compound & space group & functional & result \\
\hline
Y15Ho2Fe6B26 & Pmm2 & ML-r2SCAN, quasi-harmonic to first order & direction-averaged linear expansion coefficient αL(300 K) computed with the r2SCAN functional 7.3 ppm/°C \\
Cs2WOCl5 & I4mm & ML-DFT (r2SCAN) & orientation-averaged linear expansion coefficient α(300 K) 31.0 ppm/°C \\
SrMnAl9 & P63/mmc & ML-DFT (r2SCAN) & orientation-averaged linear expansion coefficient α(300 K) 15.2 ppm/°C \\
Ta3B & Pmmn & ML-DFT (r2SCAN) & orientation-averaged linear expansion coefficient α(300 K) 5.3 ppm/°C \\
CaTcC2 & Pnma & ML-r2SCAN, quasi-harmonic to first order & direction-averaged linear expansion coefficient αL(300 K) computed with the r2SCAN functional 7.9 ppm/°C \\
K3Co2TaN4 & P-1 & ML-DFT (r2SCAN) & orientation-averaged linear expansion coefficient α(300 K) 15.5 ppm/°C \\
Nd3Lu2Ta5Ge5O30 & C2 & ML-DFT (r2SCAN) & orientation-averaged linear expansion coefficient α(300 K) 5.0 ppm/°C \\
YFe2Co & R-3m & ML-DFT (r2SCAN) & orientation-averaged linear expansion coefficient α(300 K) 10.1 ppm/°C \\